Approximate values from a learned model for possibly hypothetical materials (not first-principles results)

| Crystal | Space group | Method | Predicted electronic band gap [eV] |
|---|---|---|---|
| LiPtSn₂ | C222 | ML-r²SCAN+rVV10 | 0.00 |